# Neural-network predictions for known or invented materials

amorphous HfSiO4–crystalline MoSc interface; ML-r²SCAN (remark: a learned potential made the glass); W_sep (unrelaxed) 3.35 J/m^2